Estimates, from a fitted model

# ML-estimated energy gap [eV]
Cs3Bi0.2Sb1.8Br9: 2.47
CuSb2MgO7: 2.77
CuIn0.81Al0.19Se2: 1.21
monoclinic Ga3Te2.62Se0.38 (space group C2/m): 1.60
AgScAs2O7: 3.76
Ba3Sb2Te6: 0.83
Mg2SiS4: 4.27
F11P7S5: 4.59
BAs0.15N0.85: 3.85
MnO6Si6: 3.25
Ti0.21W0.79Se2: 0.84
AlSnBS4: 2.54
Na4Nd3YTe3S14: 1.96
RbTlS2: 2.23
BaNdBSe4: 2.42
NaBa2(PO3)5: 7.62
Li2In2SeS3: 3.22
monoclinic Na0.6K0.4AsS2 (space group Cc): 2.32
CuSbSeF: 1.46
HfLi2Te3: 0.91
CsPb2Br2Cl3: 4.11
SrY2Be2S6: 3.06
RbYSe2: 3.23
Ge2Fe2AsN3: 0.90